Learned estimates of DFT results for materials that may not exist

ML-r2SCAN gives the (001) surface plane of Tb₂Er₃Si₄ (P2₁/c) a work function of 3.05 eV.
ML-r2SCAN gives the (10-11) surface plane of Ba₂HgF₆ (P-31m) an ionization energy of 7.10 eV.
ML-r2SCAN gives Sc₆FeCu₅ (Immm) a Drude plasma energy ħΩ_p of 4.09 eV.
ML-r2SCAN predicts that LuHf5Fe4 (Amm2) has a resistivity ρ at 300 K of 60 micro-ohm cm.
ML-r2SCAN+rVV10 gives non-crystalline NbNSH (atomic ratio Nb:N:S:H = 15:7:63:15, 1.886 g/cm3) (remark: a learned potential made the glass) an energy of formation of -0.39 eV per atom.
an ML model of a dielectric-dependent hybrid with spin–orbit coupling predicts that the Sr₀.₅Ca₀.₅TiO₃/LaAl₀.₇₅In₀.₂₅O₃ heterojunction grown on LSAT(001) (remark: this method failed a lab check) has a VBM of Sr₀.₅Ca₀.₅TiO₃ relative to LaAl₀.₇₅In₀.₂₅O₃ of 0.28 eV.
ML-RPBE predicts that the (01-15) surface plane of Mg₃Pd₄Cu (R-3m) has an E_ads(N) from RPBE of 0.87 eV.
ML-r2SCAN gives the V_Si⁰ defect in hafnium disilicide (P6₂22) (in the silicon-rich limit) a formation energy of 1.72 eV.
ML-r2SCAN gives Ag₄Tl₃Si₃O₁₂Cl (P-43n) a mh* of 8.1 mₑ.
an ML model of a learned potential predicts that amorphous As73Ti27 oxynitride with 32% N has a specific mass of 4.20 g/cm3.
ML-HSE06 with spin–orbit coupling gives the Zn₀.₁₈₇₅Mg₀.₈₁₂₅Se₀.₉₃₇₅Te₀.₀₆₂₅/In₀.₈₇₅Ga₀.₁₂₅As₀.₆₈₇₅P₀.₃₁₂₅ heterojunction grown on In₀.₂₅Ga₀.₇₅As(001) (remark: this method failed a lab check) a CBM of In₀.₈₇₅Ga₀.₁₂₅As₀.₆₈₇₅P₀.₃₁₂₅ relative to Zn₀.₁₈₇₅Mg₀.₈₁₂₅Se₀.₉₃₇₅Te₀.₀₆₂₅ of -0.88 eV.
ML-r2SCAN gives Hf₂Zr₂Ti₄Al₃ (P4/m) a formation energy of -0.27 eV per atom.